These calculated values have been blurred a little, so none is exact

## β-Ga2O3, Si substituting for Ga beside Mg in place of one Ga atom
approximate HSE06 results
binding energy of the 0 complex: 0.11 eV

## monoclinic HfO2, Nb on Hf's site next to interstitial O
approximate HSE06 results
remark: the host may rearrange around Nb_Hf–O_i(-3)
binding energy for E_F pinned at the conduction band's bottom: -0.33 eV

## ZB GaAs, substitutional O on the As site next to Si occupying one Ga site
approximate HSE06 results
remark: the host may rearrange around O_As(-1)
binding energy (positive if they attract) (O_As(-1) + Si_Ga(+1) → O_As–Si_Ga(0)): 0.85 eV

## alpha-Al2O3, Zn on Al's site next to a vacancy of Al
approximate HSE06 results
remark: Zn_Al–v_Al(+1) can rearrange into a lower defect; Zn_Al–v_Al can rearrange into a lower defect; the host may rearrange around v_Al(+1); v_Al can rearrange into a lower defect
energy released by the reaction Zn_Al(0) + v_Al(+1) → Zn_Al–v_Al(+1): -0.11 eV

## 3C-SiC, substitutional N on the C sublattice paired with a vacant C site
approximate HSE06 results
reaction energy gain for N_C(+1) + v_C(0) + e⁻ → N_C–v_C(0): 0.82 eV

## hafnon, HfSiO4, complex of substitutional Al on the Si sublattice and F in place of one O atom
approximate HSE06 results
binding energy when E_F lies at mid-gap: 1.35 eV

## HfZrO4 in Pc, Sr on Hf's site next to interstitial H, an ordered alloy
approximate HSE06 results
remark: the host may rearrange around Sr_Hf–H_i(+2); the host may rearrange around Sr_Hf(+1)
fixed-charge binding energy for Sr_Hf(+1) + H_i(+1) → Sr_Hf–H_i(+2): 0.43 eV

## silicon, H at an interstitial site and Bi occupying one Si site on neighbouring sites
approximate HSE06 results
neutral-state association energy: 1.52 eV

## monoclinic ZrO2 in P21/c, complex of niobium in place of one zirconium atom and a scandium atom occupying a zirconium site
approximate HSE06 results
binding energy (positive if they attract) (between neutral defects): 3.89 eV

## Cu2O in Pn-3m, complex of the Na_Cu substitutional defect and N at a site normally held by O at nearest-neighbour separation
approximate HSE06 results
pair binding energy at total charge 0: -0.07 eV

## bixbyite In2O3, aluminum in place of one indium atom paired with nitrogen at an oxygen site
approximate HSE06 results
remark: the host may rearrange around Al_In–N_O(+4)
binding energy (positive if they attract) (Al_In(0) + N_O(+4) → Al_In–N_O(+4)): 0.81 eV

## wurtzite GaN in P63mc, Cd on Ga's site next to P on N's site
approximate HSE06 results
remark: Cd_Ga–P_N can rearrange into a lower defect
neutral-state association energy: 0.69 eV

## wurtzite AlN in P63mc, Li on Al's site next to Sc on Al's site
approximate HSE06 results
binding energy in the neutral charge state: 0.77 eV

## A-La2O3, Si-on-La substitution in the first coordination shell of the Zr-on-La substitution
approximate HSE06 results
remark: the host may rearrange around Si_La–Zr_La(+3)
energy released by the reaction Si_La(+1) + Zr_La(+1) + h⁺ → Si_La–Zr_La(+3): 0.01 eV

## diamond, B on C's site next to N on C's site
approximate HSE06 results
binding energy when E_F lies at the valence band's top: 1.84 eV

## α-quartz SiO2 in P3221, one Zr atom in place of a host Si atom next to substitutional N on the O site
approximate HSE06 results
binding energy (attraction positive) for N_O(+1) + Zr_Si(0) → N_O–Zr_Si(+1): 0.39 eV